compound; symmetry; case; theory; ionization potential [eV]
ZnAl2SiN4; I-42m; (102) surface, from the bulk band edges; ML-r²SCAN; 6.40
Ba₅Ta₂₄SiO₆₆(100) surface; P1, #1; from the bulk band edges; ML-r²SCAN; 5.43